# Output of a DFT surrogate (not first-principles results)

Bi4LaO9Y (P-3c1)
functional: ML-DFT-HSE06
high-frequency relative permittivity: 5.0

SrLi2O2 (I41/amd)
functional: ML-DFT-HSE06
high-frequency relative permittivity: 3.0

Cu2NbO12TaV2 (R-3m)
functional: ML-HSE06, on the structure from r2SCAN
high-frequency relative permittivity: 4.7

Mo3Se8W (P-6m2)
functional: ML-r2SCAN and r2SCAN+rVV10
high-frequency relative permittivity: 13

Rb2SiS3 (C2/m)
functional: ML-r2SCAN and r2SCAN+rVV10
high-frequency relative permittivity: 3.3

Mg2MnN6Th2Ti (P-1)
functional: ML-DFT-r2SCAN
high-frequency relative permittivity: 9

Mg3O6V2 (P-1)
functional: ML-r2SCAN+U and PBEsol+U
high-frequency relative permittivity: 4.7

Mg3SSe2 (Cc)
functional: ML-DFT-HSE06
high-frequency relative permittivity: 4.1

Ba2Hg(BO3)2 (C2/m)
functional: ML-DFT-HSE06
high-frequency relative permittivity: 3.2

PB3O6 (C2)
functional: ML-r2SCANh
high-frequency relative permittivity: 2.6

O8SrV2Zr (C2/m)
functional: ML-DFT-HSE06
high-frequency relative permittivity: 3.4

AcNiO6Pu (P312)
functional: ML-DFT-HSE06
high-frequency relative permittivity: 4.8

Al2KO6Ta (R-3)
functional: ML-PBE0
high-frequency relative permittivity: 2.7

Bi4Ni8Sb8Th3Zr6 (I-42m)
functional: ML-DFT-r2SCAN
high-frequency relative permittivity: 20

La2Mo3O12 (P2_1/c)
functional: ML-DFT-r2SCAN
high-frequency relative permittivity: 3.6

Bi2O6W (Pnma)
functional: ML-DFT-r2SCAN
electronic part of the relative permittivity at the r²SCAN level: 6.0